A fitted model's guesses for real and hypothetical materials.

1. tetragonal Cs$_2$Sr$_2$BiAs in P4mm, No. 99: ML-r2SCAN shifted to the HSE06 gap+SOC threshold energy for direct absorption of 1 per micrometer 1.50 eV
2. monoclinic C$_5$H$_6$N$_4$O in P2$_1$, No. 4: ML-r2SCAN+rVV10 shifted to the HSE06 gap threshold energy for direct absorption of 1 per micrometer 4.26 eV
3. KNaAuBr6 in P-31c: ML-r2SCAN+rVV10 shifted to the HSE06 gap threshold energy for direct absorption of 1 per micrometer 1.28 eV
4. trigonal CsLiPtF$_6$ in P312, No. 149: ML-r2SCAN shifted to the HSE06 gap threshold energy for direct absorption of 1 per micrometer 5.16 eV
5. orthorhombic SNpO$_3$ in Pnma, No. 62: ML-r2SCAN shifted to the HSE06 gap threshold energy for direct absorption of 1 per micrometer 2.95 eV
6. K2CdZrSe4 in P2/m: ML-r2SCAN+rVV10 shifted to the HSE06 gap threshold energy for direct absorption of 1 per micrometer 1.42 eV
7. K2(H6MoO6)(SeO4) in C2/c: ML-r2SCAN shifted to the HSE06 gap threshold energy for direct absorption of 1 per micrometer 5.57 eV
8. monoclinic MnPb(PO$_4$)$_2$ in P2$_1$/m, No. 11: ML-r2SCAN+U shifted to the HSE06 gap threshold energy for direct absorption of 1 per micrometer 2.44 eV